{"formula": "Ge/SiGe (Ge content 40.625%) heterojunction, pseudomorphic on GaAs(001)", "xc": "ML-HSE06+SOC", "remark": "this method failed a lab check", "CBO (Si0.59375Ge0.40625 − Ge) [eV]": -0.36}